A fitted model's guesses for real and hypothetical materials.

ML-r²SCAN run on ZnS (001)/TaPd2 interface finished: interfacial energy γ = 1.02 J/m²
ML-r²SCAN run on GaGe (Pm-3m), (111) surface finished: vacuum work function = 4.46 eV
ML-r2SCAN with hybrid band edges run on amorphous Si0.8Bi0.2O1.9/1L WS2 heterojunction (remark: a learned potential made the glass; this method failed a lab check) finished: conduction band offset (CBO, Si0.8Bi0.2O1.9 relative to WS2) = 1.68 eV
ML-r²SCAN run on Ti2CuSi2 (P4/mnc, tetragonal) finished: bare plasma frequency ωpl = 2.73 eV
an ML model of a learned potential run on amorphous Si86La14 oxide finished: specific mass = 2.75 g/cm3
ML-r2SCAN+rVV10 run on cubic BaSe (100) covered by cubic Cu2O (110) (remark: this method failed a lab check) finished: work of separation = 1.27 J/m²
ML-r2SCAN+rVV10 run on Ba2TaS4 (I4/mmm, tetragonal), (101) facet finished: vacuum work function = 3.42 eV
ML-r²SCAN run on Y9Cr3Ga4Pt4Se8O24 (Pca21, orthorhombic), calculated at 300 K finished: κL (isotopically pure) = 5.2 W/(m·K)